Estimated by a model fitted to DFT

| compound | functional | remark | interface separation energy [J/m²] |
|---|---|---|---|
| GaSe(0001) (P63/mmc) with a body-centered cubic Mo(110) overlayer | surrogate r²SCAN+rVV10 | this method failed a lab check: work of separation | 1.19 |